Surrogate-model predictions

Task: estimate the ML-estimated DFT-HSE06 result for a defect pair of a La-on-Al substitution and a Ga-on-Al substitution in alpha-Al$_{2}$O$_{3}$.
Answer: E$_{b}$ (isolated defects minus complex) for neutral pair from neutral constituents 0.1 eV

Task: estimate the ML-estimated DFT-HSE06 result for a defect pair of an interstitial Li atom and a C-on-O substitution in baddeleyite (ZrO$_{2}$).
Answer: E$_{b}$ (isolated defects minus complex) for C$_{O}^{0}$ + Li$_{i}^{1+}$ → (C$_{O}$–Li$_{i}$)$^{1+}$ 0.41 eV

Q: What does ML-predicted DFT-HSE06 give for a defect pair of a F-on-O substitution and an Al-on-Sn substitution in tetragonal SnO?
A: The E$_{b}$ (isolated defects minus complex) for Al$_{Sn}^{1-}$ + F$_{O}^{1+}$ → (Al$_{Sn}$–F$_{O}$)$^{0}$ is 0.39 eV.

Task: estimate the ML-predicted DFT-HSE06 result for B on Si's site next to interstitial Ni in zinc-blende SiGe (F-43m) (an ordered alloy).
Answer: E$_{b}$ (isolated defects minus complex) for Fermi energy at the valence band edge 0.56 eV